Machine-learning estimates, not calculations

cubic zirconium nitride (space group No. 225), migration of the Nb_Zr–V_Zr pair, rock-salt / ML-predicted DFT (r2SCAN) / migration barrier: 4.38 eV
rocksalt magnesium oxide, Cu–Mg complex (Cu_i–Mg_i) / estimated hybrid DFT (HSE06) (remark: shallow levels aren't counted) / (+3/+4) level's depth below the conduction band minimum: 4.87 eV
alpha-Al2O3 (space group R-3c), Cu on Al's site next to Se on O's site / ML-estimated hybrid DFT (HSE06) / E_bind (positive means attraction) for (Cu_Al–Se_O)^-1 from Cu_Al^-1 + Se_O^0: 1.15 eV
beta-gallium oxide, Ca–Co complex (Ca_Ga–Co_i) / ML-estimated hybrid DFT (HSE06) / E_bind (positive means attraction) for (Ca_Ga–Co_i)^+1 from Ca_Ga^-1 + Co_i^+2: 0.99 eV
cubic silicon (space group No. 227), interstitial Ni diffusion, diamond-cubic, charge state +1 / surrogate hybrid DFT (HSE06) / migration barrier: 0.21 eV
cubic calcium fluoride (space group No. 225), interstitial S diffusion, fluorite-type, charge state +2 / ML-DFT (r2SCAN) / migration barrier: 1.35 eV
zincblende cadmium telluride, W–Cu complex (W_Cd–Cu_i) / ML-hybrid DFT (HSE06) / E_bind (positive means attraction) for (W_Cd–Cu_i)^+1 from W_Cd^0 + Cu_i^+1: 0.26 eV
Y2O3 (space group Ia-3), Ge migration by the interstitial mechanism, bixbyite, charge +2 / ML-estimated DFT (r2SCAN) / migration barrier: 1.5 eV
4H-silicon carbide, substitutional Be on the C site paired with substitutional vanadium on the Si site / estimated hybrid DFT (HSE06) / E_bind (positive means attraction) for Fermi energy at the conduction band edge: -0.55 eV
monoclinic IGZO (space group No. 10), Ca–O complex (Ca_Zn–O_i), ordered alloy / surrogate hybrid DFT (HSE06) (remark: shallow levels aren't counted) / (-2/0) level relative to the valence band maximum: 2.59 eV
cubic boron nitride (space group No. 216), O–Cl complex (O_N–Cl_i) / estimated hybrid DFT (HSE06) / E_bind (positive means attraction) for (O_N–Cl_i)^0 from O_N^+1 + Cl_i^-1: 2.61 eV
alpha-quartz silica, Al–Zn complex (Al_Si–Zn_Si) / surrogate hybrid DFT (HSE06) / E_bind (positive means attraction) for (Al_Si–Zn_Si)^-2 from Al_Si^-1 + Zn_Si^-1: -0.3 eV